Properties predicted by machine learning:

ML-r2SCAN+rVV10 run on a-Y21Te54Sb25 (remark: a learned potential made the glass) finished: Young's modulus (Y) = 28.7 GPa
ML-r2SCAN+rVV10 run on amorphous 75HfO2-16ZrO2-9TiO2 (mol%) (remark: a learned potential made the glass) finished: Young's modulus (Y) = 147 GPa